Estimates for ideal, clean interfaces

cubic TiIr3(100)/cubic PbSe(111) was studied in ML-estimated r2SCAN+rVV10 (remark: this method failed a lab check: work of separation), where its work of separation equals 1.73 J/m².
Within ML-estimated r2SCAN+rVV10, hexagonal La(0001)/rhombohedral Ca2PI(0001) (remark: this method failed a lab check: work of separation) is found to have a work of separation of 0.54 J/m².
perovskite Ti3AlC(100)/CsCl-type PrHg(110) was studied in ML-estimated r2SCAN+rVV10, where its work of separation equals 2.15 J/m².
Within ML-estimated r2SCAN+rVV10, β-W(100)/Chevrel-phase Mo3Te4(10-11) is found to have a work of separation of 2.65 J/m².
tetragonal Hf3Si2(100)/trigonal Te(10-10) was studied in ML-estimated r2SCAN+rVV10 (remark: this method failed a lab check: work of separation), where its work of separation equals 2.82 J/m².
D03 LaMg3(100)/hexagonal Ta4AlC3(0001) was studied in ML-estimated r2SCAN+rVV10, where its work of separation equals 2.43 J/m².
monoclinic NdS2(100)/orthorhombic Sc2Te3(001) was studied in ML-estimated r2SCAN+rVV10, where its work of separation equals 0.73 J/m².
Within ML-estimated r2SCAN+rVV10, Fm-3m YSb(100) on R-3m TlBiS2(01-12) (remark: this method failed a lab check: work of separation) is found to have a work of separation of 0.64 J/m².
Within ML-estimated r2SCAN+rVV10, hexagonal LaGa2(10-11)/cubic LaPt2(100) is found to have a work of separation of 2.41 J/m².
orthorhombic LaRh(001)/hexagonal Zr(0001) was studied in ML-estimated r2SCAN+rVV10, where its work of separation equals 2.87 J/m².
Within ML-estimated r2SCAN+rVV10, orthorhombic PbZrO3(001)/defect chalcopyrite ZnIn2Te4(001) is found to have a work of separation of 0.94 J/m².
cubic InSb(110)/trigonal MgBr2(0001) was studied in ML-estimated r2SCAN+rVV10, where its work of separation equals 0.15 J/m².
antiperovskite Ti3InN(100)/hexagonal Tc(10-10) was studied in ML-estimated r2SCAN+rVV10, where its work of separation equals 4.39 J/m².
Within ML-estimated r2SCAN+rVV10, P63/mmc V2AlC(0001) on I4/mmm In(101) is found to have a work of separation of 2.95 J/m².
Within ML-estimated r2SCAN+rVV10, tetragonal Ni2B(211)/orthorhombic V6Si5(010) is found to have a work of separation of 4.24 J/m².
hexagonal Ta3AlC2(0001)/scheelite-type CaZnF4(001) was studied in ML-estimated r2SCAN+rVV10 (remark: this method failed a lab check: work of separation), where its work of separation equals 1.48 J/m².
Within ML-estimated r2SCAN+rVV10, tetragonal Nb4N5(100)/tetragonal Sn(101) is found to have a work of separation of 1.4 J/m².
Within ML-estimated r2SCAN+rVV10, TaN(10-10) (P-6m2)/cubic SrO(100) (remark: this method failed a lab check: work of separation) is found to have a work of separation of 0.73 J/m².
δ-NbN(100)/rhombohedral SrCN2(01-12) was studied in ML-estimated r2SCAN+rVV10 (remark: this method failed a lab check: work of separation), where its work of separation equals 0.98 J/m².
Within ML-estimated r2SCAN+rVV10, hexagonal ScB2(11-20)/SiO2(110) (I-42d) (remark: this method failed a lab check: work of separation) is found to have a work of separation of 2.49 J/m².
Within ML-estimated r2SCAN+rVV10, L12 ScRh3(111)/thortveitite-type In2Si2O7(110) (remark: this method failed a lab check: work of separation) is found to have a work of separation of 2.05 J/m².
Within ML-estimated r2SCAN+rVV10, cubic Nb3Al2C(110)/orthorhombic Cu2GeTe3(010) is found to have a work of separation of 2.28 J/m².
Within ML-estimated r2SCAN+rVV10, TaN(10-10) (P-6m2)/cubic Lu2O3(100) (remark: this method failed a lab check: work of separation) is found to have a work of separation of 1.38 J/m².
Cu(111) on ZrSi(210) (FeB structure) was studied in ML-estimated r2SCAN+rVV10 (remark: this method has passed no lab check, and failed one on pairs that react), where its work of separation equals 2.85 J/m².
Within ML-estimated r2SCAN+rVV10, tetragonal Ba3SiO5(110)/hexagonal ZnO(11-20) is found to have a work of separation of 1.59 J/m².
Within ML-estimated r2SCAN+rVV10, cubic ZnSe(110)/cubic RuGe(110) is found to have a work of separation of 0.93 J/m².
Within ML-estimated r2SCAN+rVV10, fcc Pt(111)/C15 ScNi2(110) is found to have a work of separation of 4.82 J/m².
bcc Mo(100)/hexagonal Zr(10-10) was studied in ML-estimated r2SCAN+rVV10, where its work of separation equals 4.85 J/m².
Pmmn Cu3Al(100) on C2/m TaSb2(10-1) was studied in ML-estimated r2SCAN+rVV10, where its work of separation equals 1.48 J/m².
Within ML-estimated r2SCAN+rVV10, hexagonal NbSe2(0001)/hexagonal NbAu2(10-10) is found to have a work of separation of 2.37 J/m².
Within ML-estimated r2SCAN+rVV10, P4/nmm ZrSiS(001) on I4/mcm W5Si3(100) is found to have a work of separation of 1.41 J/m².
Pm-3m VTc(100) on I4/mmm In(101) was studied in ML-estimated r2SCAN+rVV10, where its work of separation equals 3.19 J/m².